Estimates for ideal, clean interfaces

cubic LuRh₂(110)/cubic NaBr(110) by estimated r²SCAN+rVV10 (remark: this method failed a lab check: work of separation) -> work of separation W_sep 0.8 J m⁻²
monoclinic TaSe₃(101̄)/hexagonal InN(0001)B by estimated r²SCAN+rVV10 (remark: this method failed a lab check: work of separation) -> work of separation W_sep 0.6 J m⁻²
orthorhombic SrRuO₃(010)/orthorhombic ZnSb(100) by estimated r²SCAN+rVV10 (remark: this method failed a lab check: work of separation) -> work of separation W_sep 1.3 J m⁻²
hexagonal WC(101̄0)/rhombohedral PdCoO₂(0001) by estimated r²SCAN+rVV10 -> work of separation W_sep 5.1 J m⁻²
hexagonal Co(101̄0)/orthorhombic CsPbBr₃(010) by estimated r²SCAN+rVV10 (remark: this method failed a lab check: work of separation) -> work of separation W_sep 1.2 J m⁻²
Fd-3m YIr2(100) on I4/m Hf5Te4(110) by estimated r²SCAN+rVV10 -> work of separation W_sep 2.4 J m⁻²
hexagonal Ta₄AlC₃(0001)/monoclinic LaNbO₄(110) by estimated r²SCAN+rVV10 (remark: this method failed a lab check: work of separation) -> work of separation W_sep 1.1 J m⁻²
fcc Al(110)/1T'-MoTe₂(001) by estimated r²SCAN+rVV10 -> work of separation W_sep 0.6 J m⁻²
tetragonal Ta₂Se(001)/orthorhombic Ag₃PS₄(100) by estimated r²SCAN+rVV10 (remark: this method failed a lab check: work of separation) -> work of separation W_sep 0.4 J m⁻²
Fd-3m YIr2(100) on P21/c La2Si2O7(011) by estimated r²SCAN+rVV10 (remark: this method failed a lab check: work of separation) -> work of separation W_sep 2.2 J m⁻²
β-W(111)/tetragonal Nb₄N₅(100) by estimated r²SCAN+rVV10 -> work of separation W_sep 4.4 J m⁻²
tetragonal Hf₅Te₄(100)/A15 Cr₃Si(110) by estimated r²SCAN+rVV10 -> work of separation W_sep 2.8 J m⁻²
orthorhombic FeAl₆(001)/rhombohedral Ca₂PI(0001) by estimated r²SCAN+rVV10 (remark: this method failed a lab check: work of separation) -> work of separation W_sep 0.3 J m⁻²
η′-Cu₆Sn₅(001)/β-NaN₃(011̄2) by estimated r²SCAN+rVV10 (remark: this method failed a lab check: work of separation) -> work of separation W_sep 0.5 J m⁻²
Pu2C3-type Y₂C₃(110)/tetragonal BaTiO₃(110) by estimated r²SCAN+rVV10 (remark: this method failed a lab check: work of separation) -> work of separation W_sep 2 J m⁻²
tetragonal Nb₅Se₄(110)/hexagonal PdTe(101̄0) by estimated r²SCAN+rVV10 -> work of separation W_sep 0.8 J m⁻²